Y7Ag2Au2 in Imm2 by ML-r²SCAN => speed of sound (transverse waves) 1.78 km/s
PtN₂Se₂ in C2/m by ML-r2SCAN+rVV10 shifted to the HSE06 gap => birefringence at 589 nm 1.06
N-ended Ta₂N(11−21) with a W(110) overlayer by ML-r2SCAN+rVV10 (remark: this method failed a lab check) => work of adhesion (capped at twice the metal surface energy) 3.97 J/m²
SnGe₆Te₆Se₂ in R-3 by ML-r2SCAN+rVV10 => predicted energy gap including spin-orbit interaction 0.33 eV